Learned estimates of DFT results for known or invented materials (not first-principles results).

Ba₂MgTe₃ (P3̄m1, No. 164); ML-HSE06; estimated smallest same-k valence-to-conduction gap with SOC 2.37 eV
CuHoSi (P6₃/mmc, No. 194); ML-r2SCAN; reflectivity at the bottom of the spectral dip 25.7 %
GaNbO₄ (P2/c, No. 13); ML-r2SCAN; maximum polar-mode LO frequency ω_LO 844 cm-1
Hf₁₀RhRu₅Y (Cmcm, No. 63); ML-r2SCAN; elastic constant C13 96 GPa